| Formula | Symmetry | System | Method | Remark | Result |
|---|---|---|---|---|---|
| GaAs0.625P0.375/GaAs0.875Sb0.125 on Al0.1875Ga0.8125As(001) | - | - | ML-HSE06 with spin–orbit coupling | this method failed a lab check | conduction band lineup (GaAs0.875Sb0.125 measured from GaAs0.625P0.375) -0.25 eV |
| LiHoCdP2 | P3m1 | - | ML-hybrid DFT (HSE06) | - | clamped-ion dielectric permittivity ε(∞) 10.0 |
| Mg3CaTe2S2 | C2/c, no. 15 | - | ML-DFT (r2SCAN) | without LO-TO splitting | maximum zone-center phonon frequency (no LO-TO splitting) 345 cm-1 |
| SrAs2O6 | P-31m, no. 162 | - | ML-hybrid DFT (HSE06) | - | formation energy per atom -1.84 eV per atom |
| CuPbOSe | P4/nmm, no. 129 | - | ML-DFT (r2SCAN) | - | formation energy per atom -0.69 eV per atom |
| amorphous As8Te92 (at.%) | - | - | ML-r²SCAN with HSE06's shift | a learned potential made the glass; this method failed a lab check | predicted E_Tauc 0.49 eV |
| Hg0.3125Mg0.6875Se/MgS0.625Te0.375 on GaAs(001) | - | - | ML-HSE06 with spin–orbit coupling | this method failed a lab check | conduction band lineup (MgS0.625Te0.375 measured from Hg0.3125Mg0.6875Se) 1.06 eV |
| Au3ZrSc4 | R-3m, no. 166 | - | ML-DFT (r2SCAN) | - | plasma frequency 3.22 eV |
| Ti2InPd5 | Cmmm, no. 65 | (221) surface | ML-DFT (r2SCAN) | - | WF 4.52 eV |
| amorphous Ba73Si27 oxide | - | - | ML-DFT (r2SCAN) | a learned potential made the glass | dielectric constant κ (static) 14.7 |
| Ni9Co3Ta4Mg8 | C2/c, no. 15 | (010) surface | ML-DFT (r2SCAN) | - | WF 3.91 eV |
| Ir3La2SrO12 | P-1, no. 2 | - | ML-hybrid DFT (HSE06) | - | predicted electronic band gap 0.83 eV |
| LiGe2N3 | Cmc2_1, no. 36 | Fe_Li | ML-r²SCAN with HSE06 band edges | further charges may be stable | acceptor ionization energy (0/−) 4.12 eV |
| amorphous Zr69N31 (at.%) | - | - | ML-DFT (r2SCAN) | a learned potential made the glass | density 6.45 g/cc |
| PbTi4O5 | C2/m, no. 12 | (001) surface | ML-DFT (r2SCAN) | - | surface energy per unit area 0.40 J m-2 |
| AlGaP2 | Pmc2_1, no. 26 | - | ML-DFT (r2SCAN) | - | clamped-ion dielectric permittivity ε(∞) 8.3 |
| ScFe2BiO6 | R3, no. 146 | Bi_Sc + Sc_Bi antisite pair, charge: 0 | ML-r²SCAN+U | - | site-exchange energy for two neighboring atoms 1.07 eV |
| amorphous Si53Al41Ca6 oxynitride with 93% N | - | - | ML-r²SCAN+rVV10 | a learned potential made the glass | elastic modulus (E) 226 GPa |
| amorphous Ge11Ga14Te48Se27 | - | - | ML-r²SCAN+D3 | a learned potential made the glass | predicted bandgap without tail states 1.09 eV |
| Ti3AuSn2 | Cmmm | - | ML-DFT (r2SCAN) | - | predicted electronic band gap 0.00 eV |
| TiCr2Li2S6 | C2/m, no. 12 | Cr_Ti | ML-hybrid DFT (HSE06) | further charges may be stable | (+/0) charge transition level above the VBM 0.01 eV |
| I41/amd ThSiO4(110) on Cmcm SnSe(010) | - | - | ML-r²SCAN+rVV10 with HSE06 band edges | - | valence band lineup (ThSiO4 measured from SnSe) -4.35 eV |
| GaAs0.4375Sb0.5625/AlAs0.25P0.75 heterojunction on GaAs(001) | - | - | ML-HSE06 with spin–orbit coupling | this method failed a lab check | valence band lineup (GaAs0.4375Sb0.5625 measured from AlAs0.25P0.75) 1.55 eV |
| CuRh6Mg4As6 | Im-3m, no. 229 | - | ML-DFT (r2SCAN) | - | plasma frequency 3.02 eV |